According to ML-r²SCAN, Au4CoRu3 (I4/mmm) has a sound velocity vT (shear mode) of 1.91 km s⁻¹.
At the ML-r²SCAN level, Hg3AsS4Cl (P63mc, hexagonal) shows an E_coh of 2.26 eV atom⁻¹.
At the ML-r²SCAN level, Ce8Ga4CN3 (P-3m1) shows a sound velocity vT (shear mode) of 2.55 km s⁻¹.
At the ML-r²SCAN level, Zn5In6Ga9Fe12Co40O8 (P4mm, tetragonal) shows a Fermi-level spin polarization of -17 %.
At the ML-r2SCAN shifted to the HSE06 gap level, Mn3GaCo6Se13 (Fd-3m, cubic) shows a direct-transition absorption onset at α = 1 × 10⁴ cm⁻¹ of 1.73 eV.
According to ML-r2SCAN+rVV10, tetragonal Ga2AsP(100) [zincblende (110)] grown on rhombohedral Al2O3(0001) has a d_min (film–substrate) of 2.09 Å.
At the ML-r2SCAN+rVV10 level, C38H30Cl2O2P2Ru (P-1, triclinic) shows an E_coh of 5.19 eV atom⁻¹.
At the ML-r2SCAN+U and HSE06 level, Ca(BiO)2(NbO4)2 (Fdd2, orthorhombic) shows an elastic stiffness constant C66 of 61.2 GPa.
According to ML-r2SCAN+U, CoFe4B2O10 (P21/c, monoclinic) (absolute temperature 300 K) has a frequency ω at which the normalized cumulative κL reaches 50% of 75.8 cm-1.
According to ML-r²SCAN, LaMg2Pt2 (I4/mmm) has a solar-weighted absorptance of an optically thick sample of 38.2 %.
At the ML-r2SCAN+U level, RaMoO3 (C2221, orthorhombic) shows a magnetization of 0.001 T.
At the ML-r²SCAN level, TiNi15Zn4 (P4/mmm) shows a −ε1/ε2 at 633 nm of 0.46.
At the ML-r2SCAN+rVV10 level, cubic KBr(100) grown on orthorhombic MoO3(100), coincidence cell 2 shows a d_min (film–substrate) of 2.93 Å.
According to ML-r²SCAN, Sc16Al5In3GaRu15 (Amm2, orthorhombic) has an imaginary part of the interband dielectric function at 5 eV of 9.6.
According to ML-r2SCAN+rVV10, SnY3Te4 (R3m, rhombohedral) has a net magnetic moment μ of 0.000 μ_B/atom.
At the ML-r2SCAN+rVV10 shifted to the HSE06 gap level, C12H12BrAuN2O3 (P-1, triclinic) shows an optical birefringence (λ → ∞) of 0.40.